Formula, Functional, Remark, Effective work function [eV]
largely disordered La/a-Al2O3 interface, ML-r²SCAN, a learned potential made the glass; this method failed a lab check, 3.36